Machine-learning estimates, not calculations

| compound | space group | case | theory | result |
|---|---|---|---|---|
| diamond cubic Si | Fd-3m | Ba on Si's site next to Ge on Si's site | ML-estimated hybrid DFT (HSE06) | pair binding energy (E_F = E_v + E_g/2, energy released on pairing) 0.36 eV |
| o-HfO₂ | Pca2₁ | Lu_Hf–P_Hf | ML-hybrid DFT (HSE06) | pair binding energy ((Lu_Hf–P_Hf) (q = -2) formed from Lu_Hf (q = -1) + P_Hf (q = -1), energy released on pairing) 0.07 eV |
| bixbyite Y₂O₃ | - | Ge_Y–Ta_Y | ML-estimated hybrid DFT (HSE06) | pair binding energy (neutral defects, energy released on pairing) 2.71 eV |
| beta-Ga₂O₃ | C2/m | Sr_Ga–Oᵢ | ML-predicted hybrid DFT (HSE06) | pair binding energy (neutral defects, energy released on pairing) 1.59 eV |
| zinc-blende InP | F4̄3m | B_In–I_P | surrogate hybrid DFT (HSE06) | pair binding energy ((B_In–I_P) (q = +2) formed from B_In (q = 0) + I_P (q = +2), energy released on pairing) 0.34 eV |
| ZB GaAs | - | Sc_Ga–Si_Ga | surrogate hybrid DFT (HSE06) | pair binding energy (E_F = E_v + E_g/2, energy released on pairing) 0.03 eV |
| bixbyite In₂O₃ | Ia3̄ | Al_In–Clᵢ | ML-hybrid DFT (HSE06) | pair binding energy (neutral defects, energy released on pairing) 0.48 eV |
| diamond-cubic Ge | - | Sb_Ge–Naᵢ | surrogate hybrid DFT (HSE06) | pair binding energy ((Sb_Ge–Naᵢ) (q = 0) formed from Sb_Ge (q = +1) + Naᵢ (q = +1) + 2 e⁻, energy released on pairing) -0.03 eV |
| corundum (Al₂O₃) | - | Zr_Al–Mnᵢ | ML-hybrid DFT (HSE06) | pair binding energy ((Zr_Al–Mnᵢ) (q = +2) formed from Zr_Al (q = +1) + Mnᵢ (q = +1), energy released on pairing) 0.01 eV |
| zinc-blende SiGe | F-43m | Pt on Ge's site next to interstitial Fe, an ordered alloy | estimated hybrid DFT (HSE06) | pair binding energy (E_F = E_v + E_g/2, energy released on pairing) 0.77 eV |
| 2H-WSe₂ | P6₃/mmc | Vac_W–Naᵢ | ML-hybrid DFT (HSE06) | pair binding energy (n-type limit, E_F = E_c, energy released on pairing) 1.64 eV |
| hexagonal GaN | - | Ba_Ga–Li_Ga | surrogate hybrid DFT (HSE06) | pair binding energy ((Ba_Ga–Li_Ga) (q = -2) formed from Ba_Ga (q = -1) + Li_Ga (q = -1), energy released on pairing) 0.69 eV |
| 4H-SiC | - | P_C–Se_C | surrogate hybrid DFT (HSE06) | pair binding energy ((P_C–Se_C) (q = +1) formed from P_C (q = +1) + Se_C (q = 0), energy released on pairing) -0.1 eV |
| InGaZnO₄ | P2/m | Li_Ga–W_Zn, an ordered alloy | ML-estimated hybrid DFT (HSE06) | pair binding energy (p-type limit, E_F = E_v, energy released on pairing) 0.67 eV |
| cubic Sc2O3 | - | complex formed by a chlorine atom occupying an oxygen lattice site and a sodium atom occupying a scandium lattice site | ML-predicted hybrid DFT (HSE06) | pair binding energy (neutral defects, energy released on pairing) 5.27 eV |
| wurtzite ZnO | P63mc | Cl on O's site next to I on O's site | ML-hybrid DFT (HSE06) | pair binding energy (neutral defects, energy released on pairing) -0.39 eV |
| alpha-SnO | P4/nmm | Cd on Sn's site next to Y on Sn's site | ML-estimated hybrid DFT (HSE06) | pair binding energy (E_F = E_v + E_g/2, energy released on pairing) 0.3 eV |
| quartz-type GeO₂ | - | Hf_Ge–Zn_Ge | estimated hybrid DFT (HSE06) | pair binding energy ((Hf_Ge–Zn_Ge) (q = +1) formed from Hf_Ge (q = 0) + Zn_Ge (q = +1), energy released on pairing) 0.67 eV |
| zinc-blende CdTe | F4̄3m | F_Te–Vac_Te | ML-predicted hybrid DFT (HSE06) | pair binding energy (E_F = E_v + E_g/2, energy released on pairing) -0.13 eV |
| α-quartz SiO₂ | P3₂21 | B_Si–Hf_Si | surrogate hybrid DFT (HSE06) | pair binding energy (E_F = E_v + E_g/2, energy released on pairing) 0.31 eV |
| 2H-MoS2 | P63/mmc | C on Mo's site next to Re on Mo's site | estimated hybrid DFT (HSE06) | pair binding energy (n-type limit, E_F = E_c, energy released on pairing) 0.36 eV |
| wurtzite AlN | P63mc | Li on Al's site next to Sn on Al's site | estimated hybrid DFT (HSE06) | pair binding energy (n-type limit, E_F = E_c, energy released on pairing) -0.57 eV |
| tetragonal rutile SnO₂ | - | Ag_Sn–In_Sn | ML-predicted hybrid DFT (HSE06) | pair binding energy (neutral defects, energy released on pairing) 0.85 eV |
| rock-salt MgO | - | Al_Mg–In_Mg | surrogate hybrid DFT (HSE06) | pair binding energy (neutral defects, energy released on pairing) 0.43 eV |
| monoclinic ZrO₂ | P2₁/c | B_Zr–Mg_Zr | estimated hybrid DFT (HSE06) | pair binding energy (neutral defects, energy released on pairing) 1.28 eV |
| c-BN | - | Na_B–Na_B | ML-predicted hybrid DFT (HSE06) | pair binding energy ((Na_B–Na_B) (q = -3) formed from Na_B (q = -2) + Na_B (q = -1), energy released on pairing) 0.08 eV |
| C | Fd3̄m | Ge_C–Vac_C | surrogate hybrid DFT (HSE06) | pair binding energy (n-type limit, E_F = E_c, energy released on pairing) 8.46 eV |
| cubic CaF₂ | - | O_F–Cuᵢ | ML-hybrid DFT (HSE06) | pair binding energy ((O_F–Cuᵢ) (q = +1) formed from O_F (q = 0) + Cuᵢ (q = +1), energy released on pairing) 1.17 eV |
| ordered Hf₀.₅Zr₀.₅O₂ | Pc | La_Hf–W_Zr, an ordered alloy | ML-hybrid DFT (HSE06) | pair binding energy (n-type limit, E_F = E_c, energy released on pairing) -0.09 eV |